Estimates for ideal, clean interfaces

Formula, Theory, Remark, Result
AlAs(110) with a ScGe2(021) overlayer, surrogate r2SCAN+rVV10, this method failed a lab check: work of separation, interface separation energy 1.42 J/m^2
CdCl2(0001) with a TaS3(10-1) overlayer, surrogate r2SCAN+rVV10, this method failed a lab check: work of separation, interface separation energy 0.17 J/m^2
Mo5Si3(101) with a Nb4AlC3(0001) overlayer, surrogate r2SCAN+rVV10, -, interface separation energy 4.42 J/m^2
rhombohedral Al2O3(01-12) with a LaZn5(11-21) overlayer, surrogate r2SCAN+rVV10, this method failed a lab check: work of separation, interface separation energy 1.2 J/m^2
KLaO2(0001) with a MgPSe3(0001) overlayer, surrogate r2SCAN+rVV10, -, interface separation energy 0.25 J/m^2
TaN-terminated TaN(10−11) (tungsten carbide type) covered by Pd(111), surrogate r2SCAN+rVV10, "this method has passed no lab check, and failed one on pairs that react", work of interfacial separation per unit area 3.65 J/m^2
F-43m CuI(110) on P4/nmm AgLaOS(001), surrogate r2SCAN+rVV10, -, interface separation energy 0.72 J/m^2
CaZn2As2(0001) with a Cr(100) overlayer, surrogate r2SCAN+rVV10, this method failed a lab check: work of separation, interface separation energy 2.06 J/m^2